All results below come from a machine-learned surrogate that estimates what the named method would give; none is a calculation or measurement. Some random noise has been added.

Result for an extra Ag atom between lattice sites bound to the SiV cluster in germanium (remark: all defects neutral), ML-HSE06 level, interstitial-to-cluster binding energy: 4.2 eV.
Modelling Ti at an interstitial site bound to a dopant-vacancy complex of composition Bi2V in Ge (Fd-3m) (remark: all defects neutral) with ML-HSE06, one finds that the interstitial trapping energy is 2.0 eV.
Checked the ML-r2SCAN+rVV10 relaxed interfacial work of separation for Nb(110) deposited over 6.8 C atoms per square nanometre on wurtzite-type GaN(10-10) (remark: this method failed its lab check) and got about 2.22 J/m².
With the ML-r2SCAN functional, the work of adhesion (energy per area to part the interface into relaxed surfaces, leaving the impurity where the energy is lower) for the Be(0001)/B-ended aluminium diboride-type NbB2(0001) boundary decorated with 10.3 atoms/nm² of B (remark: not checked against measurements) works out to 2.0 J/m².
For the interfacial dopant segregation energy of one Au atom in an interstitial position at the interface of CrGe on Si(111) (remark: an idealized interface), ML-r2SCAN yields -1.3 eV.
For the binding energy (drop in energy from two distant neutral defects to one neutral pair) of one B atom in place of a host Si atom and substitutional Al on neighbouring sites in Si, ML-HSE06 yields 0.4 eV.
Turning to the defect formed when a vacancy left by a missing S atom captures an extra Ti atom between lattice sites in MoS2 (P63/mmc), the ML-HSE06 pair dissociation energy (energy needed to split the neutral pair into isolated neutral defects) amounts to about 1.81 eV.
The ML-r2SCAN data give the segregation energy (best interface site versus semiconductor bulk, negative values favour pile-up) for the Sc interstitial in the interfacial region of Li/Si(111) (remark: an idealized interface) as -0.9 eV.
Entry for the Ag(111)/pseudobrookite-type Ta3N5(110) junction incorporating Ti at 0.56 monolayer coverage (remark: this method failed its lab check): ML-r2SCAN+rVV10 relaxed separation energy per unit area = about 2.3 J/m2.
The predicted segregation energy per dopant atom for Zr5Pb3 (relaxed from COD 1522609) on Si(001) with a single Sc interstitial at the interface (remark: an idealized interface), using ML-r2SCAN, is about -2.00 eV.
For reference, the ML-HSE06 defect binding energy (pair and separate parts all uncharged, positive means bound) for a defect pair in SiC (F-43m) with an interstitial Mo atom next to Sb substituting for C is about 0.4 eV.
In the ML-HSE06 description of the Na_i defect and an interstitial Au atom on neighbouring sites in SiGe, the neutral binding energy (referenced to the two isolated neutral defects, positive if pairing is favoured) is about 1.1 eV.
The short answer is that the ML-HSE06 pair binding energy (energy of the isolated neutral defects minus that of the neutral pair) for the nearest-neighbour pair of an extra Ru atom between lattice sites and an extra Cu atom between lattice sites in cubic BN is 1.88 eV.
Evaluating the defect binding energy (pair and separate parts all uncharged, positive means bound) for a complex of a vacant Se site and a single Hf atom replacing W at nearest-neighbour separation in monolayer WSe2 with ML-HSE06 gives 1.04 eV.
Method: ML-r2SCAN; property: interface segregation energy (referenced to the dopant inside the semiconductor, negative if the best interface site attracts it); structure: As on the Si sublattice in the interfacial region of ZrW2/Si(001) (remark: an idealized interface); value: -0.6 eV.
The predicted pairing energy (isolated neutral defects minus neutral pair, positive if bound) for vanadium substituting for Si immediately neighbouring one P atom in place of a host Si atom in SiGe, ordered as zinc blende (the real alloy is random), using ML-HSE06, is about 0.60 eV.
